Calculated results with some random noise added

Within approximate HSE06, a H atom at an interstitial site beside substitutional S on the O sublattice in α-quartz SiO2 is found to have a binding energy (positive if they attract) (between neutral defects) of -0.55 eV.
Within approximate HSE06, a Be vacancy next to a vacant O site in wurtzite BeO is found to have a binding energy associated with v_Be(-2) + v_O(0) → v_Be–v_O(-2) of 0.17 eV.
Within approximate HSE06, the Si-on-Hf substitution and La occupying one Hf site on neighbouring sites in polar orthorhombic HfO2 (remark: the host may rearrange around La_Hf–Si_Hf(+1)) is found to have a complex binding energy, La_Hf(0) + Si_Hf(+1) → La_Hf–Si_Hf(+1) of 0.28 eV.
The Mg_Ga-V_Ga pair in β-Ga2O3 was studied in approximate HSE06 (remark: Mg_Ga–v_Ga can rearrange into a lower defect; v_Ga can rearrange into a lower defect), where its binding energy associated with Mg_Ga(-1) + v_Ga(-1) → Mg_Ga–v_Ga(-2) equals -0.34 eV.
Within approximate HSE06, a F atom occupying an O site paired with Y in place of one Zr atom in ZrSiO4 [I41/amd] is found to have a binding energy of the 0 complex of 0.92 eV.
Within approximate HSE06, an indium atom occupying a zinc site next to a hydrogen interstitial in zinc-blende ZnSe [F-43m] is found to have a binding energy associated with In_Zn(+1) + H_i(+1) → In_Zn–H_i(+2) of -0.72 eV.
One Si atom in place of a host Sc atom with Si on the Sc sublattice as its nearest neighbour in bixbyite Sc2O3 was studied in approximate HSE06, where its energy lowering upon pairing, Si_Sc(-1) + Si_Sc(+1) → Si_Sc–Si_Sc(0) equals 0.69 eV.
Within approximate HSE06, the Al_Zr-V_O complex in Hf0.5Zr0.5O2 in hafnia's polar orthorhombic form, with Hf and Zr in alternate (001) planes is found to have a defect-pair binding energy for Al_Zr(-1) + v_O(+2) → Al_Zr–v_O(+1) of 1.05 eV.
Within approximate HSE06, the Cu_i defect next to one Ca atom in place of a host Al atom in alpha-Al2O3 is found to have a binding energy (positive if they attract) (Ca_Al(-1) + Cu_i(+1) → Ca_Al–Cu_i(0)) of 1.18 eV.
An extra F atom between lattice sites immediately neighbouring one Cd atom in place of a host Ga atom in wurtzite GaN [P63mc] was studied in approximate HSE06 (remark: Cd_Ga–F_i can rearrange into a lower defect; F_i can rearrange into a lower defect), where its charge-neutral pair binding energy equals 0.57 eV.
Within approximate HSE06, a complex of silicon in place of one hafnium atom and a missing oxygen atom in hafnon (HfSiO4) is found to have a stabilization energy of the pair in Si_Hf(0) + v_O(+2) → Si_Hf–v_O(+2) of 1.67 eV.
As on the Si site paired with substitutional F on the C sublattice in 4H-SiC was studied in approximate HSE06, where its binding energy (positive if they attract) (Fermi level at mid-gap) equals 1.07 eV.